Estimates from a network trained on simulations for real and hypothetical materials:

At the ML-r2SCAN level, CrErCoO4 (P4_122, no. 91) (remark: 4f moments left out) shows a Curie-Weiss temperature θCW of -227 K.